Learned estimates of DFT results for real and hypothetical materials

Calculations on AlB2-type YSi2 (10-11) on InSe (0001) (P-6m2) with ML-r²SCAN+rVV10 with HSE06 band edges (remark: this method failed a lab check) yield an electron barrier of -0.30 eV.

With an ML model of a dielectric-dependent hybrid + spin-orbit coupling, we obtain for a CaZrO3/SrHfO3 heterostructure on PrScO3(001) (remark: this method failed a lab check) a hole barrier from the first layer into the second of 0.04 eV.

With ML-r²SCAN, we obtain for the (111) surface of YHfOs2 (Fm-3m) a work function of 3.28 eV.

With ML-HSE06 + spin-orbit coupling, we obtain for a ZnS0.625Te0.375/In0.1875Al0.8125As0.6875Sb0.3125 heterostructure on GaAs0.6875Sb0.3125(001) (remark: this method failed a lab check) an electron barrier from the first layer into the second of 0.23 eV.

Calculations on non-crystalline MgO-B2O3 (29.9 mol% B2O3, balance MgO) with ML-r²SCAN+rVV10 (remark: a learned potential made the glass) yield a density of 2.65 g/cm³.

With ML-r²SCAN+rVV10 with HSE06 band edges, we obtain for tetragonal FePt (100) on antiperovskite Na3OCl (110) (remark: this method failed a lab check) an electron barrier of 1.06 eV.

With ML-r²SCAN+rVV10 with HSE06 band edges, we obtain for Sn (100)/Si3N4 (0001) (α-silicon nitride structure) an electron barrier of 4.04 eV.

With ML-r²SCAN, we obtain for the (21-34) surface of Lu3BiO6 (R-3) an ionization potential of 4.27 eV.

With ML-r²SCAN with HSE06's shift, we obtain for non-crystalline Al2O3-K2O-La2O3-SiO2 (23.2 mol% K2O, 21.4 mol% SiO2 and 12.5 mol% La2O3, balance Al2O3) (remark: a learned potential made the glass; this method failed a lab check) an estimated Tauc gap of 5.73 eV.

With ML-r²SCAN, we obtain for a neutral Se-site vacancy (V(Se)) in Sn2MoSe4 (I4/mmm) (Se-rich) a formation energy of 1.77 eV.

Calculations on a dilute S solute in Lu (P6/mmm) with ML-r²SCAN yield a heat of solution from its element of -2.22 eV.

Calculations on Hg2TeSe (Pmm2) with ML-r²SCAN+rVV10 yield a formation energy of -0.17 eV per atom.